Estimates, from a fitted model

Each compound, then its ML-estimated forbidden gap [electron volts]
potassium manganese oxide K2Mn2O5: 1.7
gadolinium neodymium zirconium oxide Gd3.8Nd0.2Zr3O12: 5.2
Al8 C9 Si3: 2.4
Bi2 Co2 O3 S2: 1.2
KMo2.94Pd0.06O9 (C2/m): 1.7
As5 Fe3 O12 (I-43m): 2.3
As2 Ba1 O7 Sr1: 4.8
samarium yttrium oxide SmYO3: 5.4
As3 Bi1 In2 O12: 3.4
lithium gadolinium selenide LiGdSe2: 2.7
lanthanum yttrium hydride La0.49Y0.51H3 (Fm-3m): 2.2
LiTi5N3O6: 2.2
sodium strontium fluoride NaSrF3 (Pm-3m): 10.4
TlAuO2: 1.4
FC0.95Sr0.05: 4.3
Cl4 Ga1 Se8: 2.1
barium strontium oxide Ba0.8Sr0.2O: 4.1
Yb2SnLa4S10: 1.6
strontium beryllium phosphide SrBe2P2: 1.6
Ag2 Cd1 S4 Sn1 (Pmn21): 1.8
As2 Ge3: 0.78
S3 Se1 Si2: 3.0
InAg1.75Sb5.175Bi0.575Se11: 0.9
GaN0.92P0.08: 2.9
Ga0.8Fe1.2O3: 2.1
cesium zinc selenide Cs2Zn3Se4: 3.2
In2FeS3.61Se0.39: 1.3
Ag2HgSiS4: 2.2
Sr2V2ZnO8: 3.3
Ca2.55Sr0.45Cu2Cl2O4: 1.4
BaLi1.75Na0.25GeSe4 (I-42m): 2.5
Cl1 Cs3 O4 W1: 4.9